Machine-learning estimates, not calculations

compound & functional & remark & interfacial work of separation [J m-2] \\
\hline
Pnma HfSi(001) on Fm-3m Al(100) & ML-estimated r2SCAN+rVV10 & - & 2.23 \\
CoSi2(110)/LaZn(110) interface & ML-estimated r2SCAN+rVV10 & - & 3.37 \\
I4/mmm Hf3Te2(001) on P63/mmc TiSe(10-10) & ML-estimated r2SCAN+rVV10 & - & 0.28 \\
Cu2O(111)/Ba3Nb2O8(0001) interface & ML-estimated r2SCAN+rVV10 & - & 0.64 \\
Nb3Te(100)/Ca2Si(001) interface & ML-estimated r2SCAN+rVV10 & this method failed a lab check: work of separation & 1.78 \\
I4/mmm K2HgO2(001) on P4/nmm ThOSe(001) & ML-estimated r2SCAN+rVV10 & - & 0.31 \\
Ta2AlC(0001)/Ru(10-10) interface & ML-estimated r2SCAN+rVV10 & - & 6.4 \\
FePt(001)/PtAl(100) interface & ML-estimated r2SCAN+rVV10 & - & 3.19 \\
Im-3m Cs(111) on P63/mmc WSe2(0001) & ML-estimated r2SCAN+rVV10 & this method failed a lab check: work of separation & 0.46 \\
Ni(111)/Ti6O(10-10) interface & ML-estimated r2SCAN+rVV10 & - & 4.42 \\
BaSrTi2O6(100) [perovskite (110)]/GeF2(011) interface & ML-estimated r2SCAN+rVV10 & - & 0.87 \\
Al4CO4(110)/trigonal La2O3(0001) interface & ML-estimated r2SCAN+rVV10 & - & 1.54 \\